ML-r2SCAN predicts that Li4Ti2Re6GeO8 (space group Pmmm) has a formation energy from the elements of -1.75 eV/atom.